Machine-learning estimates, not calculations

{"formula": "Cu2SnTe3 (101) on top of ZnSb (001)", "xc": "estimated r2SCAN+rVV10", "remark": "this method failed a lab check: work of separation", "work of separation [J/m²]": 0.7}
{"formula": "MoC (11-20) on top of Zr (0001)", "xc": "estimated r2SCAN+rVV10", "work of separation [J/m²]": 4.7}
{"formula": "TiO2 (110) (P4_2/mnm) on top of HgCdTe2 (100) [zincblende (110)]", "xc": "estimated r2SCAN+rVV10", "work of separation [J/m²]": 0.5}
{"formula": "CeO2 (110) on top of BaPdS2 (110)", "xc": "estimated r2SCAN+rVV10", "work of separation [J/m²]": 0.9}
{"formula": "PtAl (110) on top of PbS (110)", "xc": "estimated r2SCAN+rVV10", "remark": "this method failed a lab check: work of separation", "work of separation [J/m²]": 1.4}
{"formula": "LiZn (100) on top of PbSe (100)", "xc": "estimated r2SCAN+rVV10", "remark": "this method failed a lab check: work of separation", "work of separation [J/m²]": 1}
{"formula": "ScGe (010) on top of NbP (001)", "xc": "estimated r2SCAN+rVV10", "work of separation [J/m²]": 2.9}
{"formula": "Ca (100) on top of Mg (0001)", "xc": "estimated r2SCAN+rVV10", "work of separation [J/m²]": 1.1}
{"formula": "MgAg (110) on top of TiO2 (110) (P4_2/mnm)", "xc": "estimated r2SCAN+rVV10", "remark": "this method failed a lab check: work of separation", "work of separation [J/m²]": 1.5}
{"formula": "Cr(110) on YF3(010) (β-YF3 structure)", "xc": "estimated r2SCAN+rVV10", "remark": "this method failed a lab check: a work of adhesion's change between two substrates", "work of separation [J/m²]": 0.8}
{"formula": "monoclinic MoO2 (010) on top of TaO2 (100)", "xc": "estimated r2SCAN+rVV10", "work of separation [J/m²]": 3.2}
{"formula": "Hf (0001) on top of Bi3Se4 (0001)", "xc": "estimated r2SCAN+rVV10", "work of separation [J/m²]": 3.3}
{"formula": "Fm-3m ZrC(100) on Fm-3m Pd(100)", "xc": "estimated r2SCAN+rVV10", "work of separation [J/m²]": 3.2}
{"formula": "Fe2B (101) on top of K2PtS2 (011)", "xc": "estimated r2SCAN+rVV10", "remark": "this method failed a lab check: work of separation", "work of separation [J/m²]": 0.7}
{"formula": "monoclinic MoO2 (10-1) on top of Sb2Te (0001)", "xc": "estimated r2SCAN+rVV10", "work of separation [J/m²]": 0.3}
{"formula": "TbHg (110) on top of AgLaOS (001)", "xc": "estimated r2SCAN+rVV10", "remark": "this method failed a lab check: work of separation", "work of separation [J/m²]": 2.1}
{"formula": "TmAu (110) on top of Zr2InN (0001)", "xc": "estimated r2SCAN+rVV10", "work of separation [J/m²]": 3}
{"formula": "Pnma Cr3C2(001) on I4/mmm Gd2BiO2(001)", "xc": "estimated r2SCAN+rVV10", "work of separation [J/m²]": 3.1}
{"formula": "V3Si (100) on top of NdTe (100)", "xc": "estimated r2SCAN+rVV10", "work of separation [J/m²]": 2.6}
{"formula": "I41/amd Mo2N(001) on Fd-3m ZrMo2(100)", "xc": "estimated r2SCAN+rVV10", "work of separation [J/m²]": 3.8}
{"formula": "TaNi3 (100) on top of Pb (110)", "xc": "estimated r2SCAN+rVV10", "work of separation [J/m²]": 2.3}
{"formula": "ZnRh2O4 (110) on top of ZnTe (100)", "xc": "estimated r2SCAN+rVV10", "work of separation [J/m²]": 1.7}
{"formula": "R-3m Bi2Te2Se(0001) on P63/mmc Zr2N2S(0001)", "xc": "estimated r2SCAN+rVV10", "work of separation [J/m²]": 0.3}
{"formula": "HfB2 (0001) on top of In (101)", "xc": "estimated r2SCAN+rVV10", "work of separation [J/m²]": 3}
{"formula": "CuS (0001) on top of ZrN (100)", "xc": "estimated r2SCAN+rVV10", "work of separation [J/m²]": 2.2}
{"formula": "Pt (111) on top of ZrAl3 (001)", "xc": "estimated r2SCAN+rVV10", "work of separation [J/m²]": 5.1}
{"formula": "film of Au (111) on TiSi-terminated Ti5Si3 (0001)", "xc": "estimated r2SCAN+rVV10", "remark": "this method has passed no lab check, and failed one on pairs that react", "work of separation [J/m²]": 2.6}
{"formula": "Fm-3m GeTe(111) on Fm-3m Cs2SnCl6(110)", "xc": "estimated r2SCAN+rVV10", "work of separation [J/m²]": 0.2}
{"formula": "Mo3Si (110) on top of RbHoSe2 (10-11)", "xc": "estimated r2SCAN+rVV10", "remark": "this method failed a lab check: work of separation", "work of separation [J/m²]": 1.6}
{"formula": "P63/m Si3N4(10-10) on I-42m Zr3GeO8(101)", "xc": "estimated r2SCAN+rVV10", "work of separation [J/m²]": 2.6}
{"formula": "TiAlN2 (001) [rock salt (100)] on top of Yb (100)", "xc": "estimated r2SCAN+rVV10", "work of separation [J/m²]": 1.4}
{"formula": "Cr (100) on top of BaSnO3 (100)", "xc": "estimated r2SCAN+rVV10", "remark": "this method failed a lab check: work of separation", "work of separation [J/m²]": 2.9}